hexagonal MoSe<sub>2</sub> (0001)/cubic Ge (100) heterointerface
functional: ML-r2SCAN+rVV10 with HSE06 band edges
valence offset (film less substrate): -0.8 eV

orthorhombic PbBi<sub>2</sub>O<sub>5</sub> (Pnma), native Pb interstitial (Pb<sub>i</sub>)
functional: ML-DD-RSH-CAM
remark: further charges may be stable
transition level above valence band (+1/0): 2.3 eV

tetragonal CaRhSn<sub>3</sub> (I4mm), (100) surface
functional: ML-r2SCAN
work function: 4.0 eV

monoclinic NbV<sub>3</sub>O<sub>8</sub> (Cm), neutral Nb-site vacancy (v<sub>Nb</sub>), Nb-rich
functional: ML-r2SCAN
defect formation energy: 6.8 eV

junction between PbTiO<sub>3</sub> and BaTi<sub>0.25</sub>Ge<sub>0.75</sub>O<sub>3</sub> on a (001) YLuO<sub>3</sub> substrate
functional: an ML model of a dielectric-dependent hybrid + spin-orbit coupling
remark: this method failed a lab check
electron barrier from the first layer into the second: -0.3 eV

W<sub>2</sub>B/α-Ga<sub>2</sub>O<sub>3</sub> (0001) Schottky junction
functional: ML-r2SCAN with HSE06 band edges
remark: this method failed a lab check
electron barrier: 0.6 eV

Sc3Mn3Ga7Si5 (P63/mmc), neutral Mn vacancy, Mn-rich
functional: ML-r2SCAN
defect formation energy: 1.9 eV

Ibam SiS2(100) on Pnna SnWO4(010)
functional: ML-r2SCAN+rVV10 with HSE06 band edges
valence offset (film less substrate): -1.6 eV